Machine-learning estimates, not calculations

Within estimated r2SCAN+rVV10, cubic YZn(111) on a monoclinic In2Ge2O7(010) substrate (remark: this method failed a lab check: work of separation) is found to have a work of separation of 3.12 J/m².
Within estimated r2SCAN+rVV10, I4/mmm SrGa4(103) on Pnma AlO2H(100) (remark: this method failed a lab check: work of separation) is found to have a work of separation of 0.37 J/m².
α2-Ti3Al(10-10) on a monoclinic NbTe2(20-1) substrate was studied in estimated r2SCAN+rVV10, where its work of separation equals 1.91 J/m².
Pmmn CuTe(001) on I4/mmm Ba2ZrO4(001) was studied in estimated r2SCAN+rVV10 (remark: this method failed a lab check: work of separation), where its work of separation equals 0.39 J/m².
orthorhombic Y3Ge5(010) on a rock-salt LiI(100) substrate was studied in estimated r2SCAN+rVV10 (remark: this method failed a lab check: work of separation), where its work of separation equals 0.46 J/m².
cubic BaMoO3(100) on a cubic CaTe(100) substrate was studied in estimated r2SCAN+rVV10 (remark: this method failed a lab check: work of separation), where its work of separation equals 0.89 J/m².
Pm-3m TiIr3(110) on Fm-3m BaS(100) was studied in estimated r2SCAN+rVV10 (remark: this method failed a lab check: work of separation), where its work of separation equals 1.49 J/m².
the Rh(111)–ThO2(110) (fluorite structure) interface was studied in estimated r2SCAN+rVV10 (remark: this method failed a lab check: a work of adhesion's change between two substrates), where its work of separation equals 1.38 J/m².